Surrogate-model predictions for materials that may not exist (not simulated directly)

We ran ML-r2SCAN meta-GGA on a (023)-oriented surface of barium aluminum selenide Ba4AlSe5 [P-1, #2] and found that its VBM depth below vacuum is 3.27 eV.
We ran ML-r2SCAN meta-GGA on a (100)-oriented surface of potassium trithiostannate (K2SnS3) [P21/c, #14] and found that its VBM depth below vacuum is 4.90 eV.
We ran ML-r2SCAN+rVV10 on a (211)-oriented surface of ruthenium niobium oxide RuNb2O6 [Pbcn, #60] and found that its VBM depth below vacuum is 5.37 eV.
When the (11-20) surface of Mg3ZnS4 [P3m1] is calculated with ML-r2SCAN+rVV10, the VBM depth below vacuum is 6.48 eV.
When a (100)-oriented surface of MgCdSi2As4 [I-4, #82] is calculated with ML-r2SCAN meta-GGA, the VBM depth below vacuum is 5.14 eV.
When a (001)-oriented surface of Nb4Po9Ru4Se3I4 [P1, #1] is calculated with ML-r2SCAN+rVV10, the VBM depth below vacuum is 5.00 eV.
We ran ML-r2SCAN meta-GGA on a (110)-oriented surface of lithium yttrium nitride Li3Y3N4 [I-42m, #121] and found that its VBM depth below vacuum is 3.01 eV.
When a (20-1)-oriented surface of calcium metavanadate (CaV2O6) [C2/m, #12] is calculated with ML-r2SCAN meta-GGA, the VBM depth below vacuum is 8.63 eV.
We ran ML-r2SCAN+rVV10 on a (110)-oriented surface of lithium magnesium arsenide LiMgAs [F-43m, #216] and found that its VBM depth below vacuum is 4.69 eV.
We ran ML-r2SCAN meta-GGA on a (10-1)-oriented surface of MnFe2As4O11 [C2, #5] and found that its VBM depth below vacuum is 4.59 eV.
We ran ML-r2SCAN+rVV10 on the (001) surface of CuInTe2 [Cm] and found that its VBM depth below vacuum is 4.80 eV.
When a (105)-oriented surface of silver zinc titanium telluride Ag2ZnTiTe4 [I-42m, #121] is calculated with ML-r2SCAN meta-GGA, the VBM depth below vacuum is 5.37 eV.